Machine-learning estimates, not calculations

[ML-r²SCAN+rVV10] Pnma BiF3(100) on I222 Ag2BaSnS4(001): work of separation W_sep = 0.6 J/m2
[ML-r²SCAN+rVV10] HoTe(100)/Cu2ZnGeTe4(001) (remark: this method failed a lab check: work of separation): work of separation W_sep = 1.2 J/m2
[ML-r²SCAN+rVV10] AuBr(001)/rhombohedral BaTiO3(11-20): work of separation W_sep = 0.3 J/m2
[ML-r²SCAN+rVV10] In(101)/Cs(100): work of separation W_sep = 0.8 J/m2
[ML-r²SCAN+rVV10] Ir4Si5(001)/YPd3(100): work of separation W_sep = 4.2 J/m2
[ML-r²SCAN+rVV10] Ta2O5(100)/SrGa4O7(100): work of separation W_sep = 1.9 J/m2
[ML-r²SCAN+rVV10] NdPt2(110)/MgTe(11-20) (remark: this method failed a lab check: work of separation): work of separation W_sep = 1.4 J/m2
[ML-r²SCAN+rVV10] Bi(0001)/Ti2GaN(0001): work of separation W_sep = 1.7 J/m2
[ML-r²SCAN+rVV10] orthorhombic SrZrO3(001)/LaTaO4(100): work of separation W_sep = 1.3 J/m2
[ML-r²SCAN+rVV10] P-6m2 LiPd(10-10) on Fm-3m SrF2(111) (remark: this method failed a lab check: work of separation): work of separation W_sep = 0.6 J/m2
[ML-r²SCAN+rVV10] tetragonal MoO2(100)/Li(110): work of separation W_sep = 2.5 J/m2
[ML-r²SCAN+rVV10] Ta2Ni(211)/Ag2F(01-11): work of separation W_sep = 3.2 J/m2
[ML-r²SCAN+rVV10] YbHg(110)/HoTl(110): work of separation W_sep = 2 J/m2
[ML-r²SCAN+rVV10] NbSb2(20-1)/trigonal La2O3(01-11) (remark: this method failed a lab check: work of separation): work of separation W_sep = 0.8 J/m2
[ML-r²SCAN+rVV10] TiAlN2(001) [rock salt (100)]/NaHoS2(0001) (remark: this method failed a lab check: work of separation): work of separation W_sep = 0.7 J/m2
[ML-r²SCAN+rVV10] Cu3Al(100)/4H SiC(10-10) (remark: this method failed a lab check: work of separation): work of separation W_sep = 2.8 J/m2